{"formula": "Td-WTe2 (001)/tetragonal TiAlN2 (001) [rock salt (100)] stack", "xc": "ML-r2SCAN+rVV10", "remark": "this method failed a lab check", "ideal work of separation (W_sep) [J m⁻²]": 1.2}
{"formula": "Ti19Si2Pd36", "sg": "P31m", "case": "(10-10) surface", "xc": "ML-DFT-r2SCAN", "E_surf [J m⁻²]": 1.8}
{"formula": "AgGa2CsTe2S2", "sg": "P-3m1", "xc": "ML-r2SCAN+rVV10", "K_0 [GPa]": 30}
{"formula": "ML GeSe in contact with ZrTe2", "xc": "ML-r2SCAN+rVV10", "unrelaxed work of adhesion [J m⁻²]": 0.3}
{"formula": "orthorhombic Ca3VN3 (010) covered by cubic RhSi (100)", "xc": "ML-r2SCAN+rVV10 with HSE06 band edges", "remark": "this method failed a lab check", "Φ_Bn [eV]": 1.0}
{"formula": "MgSr3O4", "sg": "I-43d", "xc": "ML-DFT-HSE06", "estimated bandgap [eV]": 4.2}
{"formula": "Ta2RbKTe2S2", "sg": "P63/mmc", "case": "(10-13) surface", "xc": "ML-DFT-r2SCAN", "E_surf [J m⁻²]": 0.4}
{"formula": "In0.3125Ga0.6875As0.75Sb0.25–InAlSb (In fraction 0.375) heterointerface, (001) orientation, at the in-plane lattice constant of GaAs0.6875Sb0.3125", "xc": "ML-HSE06 + SOC", "remark": "this method failed a lab check", "hole barrier from the first layer into the second layer [eV]": -0.5}